# Learned estimates of DFT results for known or invented materials

[ML-r²SCAN+rVV10] amorphous Mo51Zr49 oxide (remark: a learned potential made the glass): Young's modulus = 73 GPa
[ML-r²SCAN+rVV10] non-crystalline N-Si-Hg (42 at.% Si and 5 at.% Hg, balance N, mass density 2.207 g cm⁻³) (remark: a learned potential made the glass): Young's modulus = 169 GPa
[ML-r²SCAN+rVV10] non-crystalline boron magnesium tantalum oxide (Mg/(B+Mg+Ta) = 0.35, Ta/(B+Mg+Ta) = 0.05) (remark: a learned potential made the glass): Young's modulus = 74 GPa
[ML-r²SCAN+rVV10] non-crystalline gallium silicon oxide (Si/(Ga+Si) = 0.33) (remark: a learned potential made the glass): Young's modulus = 84 GPa
[ML-r²SCAN+rVV10] non-crystalline SiMgON (33.9 at.% Si, 2.2 at.% Mg, 51.8 at.% O and 12.1 at.% N) (remark: a learned potential made the glass): Young's modulus = 98 GPa
[ML-DFT (r2SCAN)] non-crystalline P-Ni-Zr-B (17 at.% Ni, 10 at.% Zr and 7 at.% B, balance P) (remark: a learned potential made the glass; the modulus is about 15% above a fully relaxed glass's): Young's modulus = 90 GPa
[ML-r²SCAN+rVV10] non-crystalline lanthanum hafnium bismuth oxide (Hf/(La+Hf+Bi) = 0.22, Bi/(La+Hf+Bi) = 0.08) (remark: a learned potential made the glass): Young's modulus = 85 GPa
[ML-r²SCAN+rVV10] non-crystalline germanium indium lanthanum oxide (In/(Ge+In+La) = 0.24, La/(Ge+In+La) = 0.05) (remark: a learned potential made the glass): Young's modulus = 71 GPa
[ML-r²SCAN+rVV10] non-crystalline Ge-S-Sb (26 at.% S and 21 at.% Sb, balance Ge) (remark: a learned potential made the glass): Young's modulus = 48 GPa
[ML-r²SCAN+rVV10] non-crystalline Te-Ge-As-Sn (37 at.% Ge, 11 at.% As and 6 at.% Sn, balance Te) (remark: a learned potential made the glass): Young's modulus = 29 GPa
[ML-r²SCAN+rVV10] non-crystalline In-Te-W (40 at.% Te and 17 at.% W, balance In) (remark: a learned potential made the glass): Young's modulus = 39 GPa
[ML-r²SCAN+rVV10] non-crystalline ZrYON (24.6 at.% Zr, 13.2 at.% Y, 48.5 at.% O and 13.7 at.% N) (remark: a learned potential made the glass): Young's modulus = 131 GPa